# Neural-network predictions for known or invented materials (not simulated directly)

With ML-r²SCAN+rVV10, we obtain for the BaH$_2$S$_2$ (01$\bar{1}$2) surface (P$\bar{3}$m1) an ionization potential (IP) of 5.32 eV.

Calculations on CsK$_2$O$_3$Zr$_9$ (P$\bar{4}$) with ML-DFT (PBEsol) yield a ρ(300 K) of 68 μΩ·cm.

With ML-PBE0, we obtain for B$_2$CuHfO$_6$ (P2$_1$) a static dielectric constant κ of 10.3.

Calculations on AgNbO$_3$/AgTaO$_3$ on LaAlO$_3$(001) with an ML model of a dielectric-dependent hybrid + SOC (remark: this method failed a lab check) yield a ΔE$_v$ (AgNbO$_3$ relative to AgTaO$_3$) of 0.32 eV.

Calculations on interstitial La in La5ScN6 (C2/m) with ML-DD-RSH-CAM (remark: further charges may be stable) yield a (+/0) defect level above the top of the valence band of 0.84 eV.

Calculations on a ZnSe(100) [F$\bar{4}$3m]/NiF$_2$(110) [P4$_2$/mnm] junction with ML-r²SCAN+rVV10 with HSE06 band edges yield a ΔE$_v$ (ZnSe relative to NiF$_2$) of 2.84 eV.

With ML-r²SCAN+rVV10, we obtain for NbRb$_3$Se$_2$Te$_2$ (Fmm2) a hole effective mass of 1.03 mₑ.

With ML-r²SCAN with HSE06's shift, we obtain for a-Ti$_{0.38}$Te$_{0.33}$Ta$_{0.29}$O$_{2.145}$ (remark: a learned potential made the glass; this method failed a lab check) an estimated Tauc gap energy E$_T$ of 3.87 eV.